These calculated values have been blurred a little, so none is exact

wurtzite ZnO [P63mc], Cl on O's site next to a vacancy of O by approximate HSE -> binding energy (positive if they attract) (Fermi level at the valence band's top) -0.75 eV